Estimated by a model fitted to DFT

With ML-predicted r²SCAN+rVV10, we obtain for a TiB2 (10-11) (P6/mmm)/LuIr2 (110) (Fd-3m) junction a work of interfacial separation of 4.34 J/m².
Calculations on a LaSn3 (111) (Pm-3m)/GaSe (0001) (P6_3/mmc) junction with ML-predicted r²SCAN+rVV10 (remark: this method failed a lab check: work of separation) yield a work of interfacial separation of 0.44 J/m².